Surrogate-model predictions

bulk 2H-WSe2, +3 state of interstitial La atoms by estimated HSE06 -> migration enthalpy 1.6 eV
ZrO2 [P21/c], vacancy-mediated aluminum diffusion, monoclinic, on Zr's site, paired with a vacancy of Zr, charge -5 by estimated r2SCAN -> migration barrier 2.23 eV
zinc-blende InP, interstitial S atoms in charge state +2 by ML-HSE06 -> energy barrier for diffusion (excluding formation) 1.35 eV
BN [F-43m], Ge hopping via vacancies, zinc-blende, on B's site, paired with a vacancy of B, charge -2 by ML-r2SCAN -> kinetic barrier to long-range diffusion 3.56 eV
rhombohedral LiTaO3, mobile interstitial Pt [0] by ML-estimated r2SCAN -> energy barrier for diffusion (excluding formation) 1.3 eV
θ-Al2O3, Ni_Al–V_Al complex with charge -2 by ML-estimated r2SCAN -> activation energy for migration 2.71 eV
rock-salt TaC, Hf_Ta-V_Ta pair by estimated r2SCAN -> migration energy 4.87 eV
hafnon, HfSiO4, -1 state of Cl_O + V_O complex by ML-HSE06 -> migration energy 4.61 eV
germanium, Cl_Ge–V_Ge complex, q = +1 by ML-predicted r2SCAN -> migration energy 1.68 eV
Nb [Im-3m], substitutional B on the Nb sublattice diffusing with a Nb vacancy, bcc by estimated r2SCAN -> migration barrier 1.16 eV
AlAs [F-43m], He(i), q = 0, zinc-blende by estimated HSE06 -> kinetic barrier to long-range diffusion 0.84 eV
GeO2, Mo(i) in the +2 charge state, rutile by ML-estimated r2SCAN -> rate-limiting migration barrier 1.43 eV
orthorhombic Si2N2O, B on interstitial sites carrying total charge 0 by ML-r2SCAN -> hopping barrier for long-range diffusion 2.08 eV
3C-SiC, diffusing Y interstitials [+3] by ML-predicted r2SCAN -> hopping barrier for long-range diffusion 2.87 eV
YF3 [Pnma], As migration by the interstitial mechanism, orthorhombic, charge +5 by estimated r2SCAN -> migration barrier 2.22 eV
ZnS [F-43m], Ti migration by the interstitial mechanism, zinc-blende, charge +1 by ML-HSE06 -> migration barrier 1.34 eV
GaN [P63mc], Ni interstitial in charge state +1, wurtzite by ML-predicted r2SCAN -> activation energy for migration 0.82 eV
garnet Y3Al5O12, diffusing Ru interstitials with charge +2 by surrogate r2SCAN -> migration barrier 1.27 eV
polar orthorhombic hafnium(IV) oxide [Pca2₁, no. 29], migration of the vanadium interstitial, charge state +3 by ML-HSE -> migration barrier 2.63 eV
C, Re(i)(+2), diamond-cubic by surrogate HSE06 -> energy barrier for diffusion (excluding formation) 2.88 eV
Cu2O [Pn-3m], Mo_i in charge state +4, cuprite by ML-estimated r2SCAN -> hopping barrier for long-range diffusion 1.25 eV
ZnTe, Ta_i(0), zinc-blende by ML-estimated HSE06 -> migration barrier 1.46 eV
zircon, ZrSiO4, +3 state of the Ta interstitial by ML-predicted r2SCAN -> diffusion barrier 0.56 eV
ZnO [P63mc], Se_O-V_O pair in charge state 0, wurtzite by ML-predicted r2SCAN -> migration energy 2.67 eV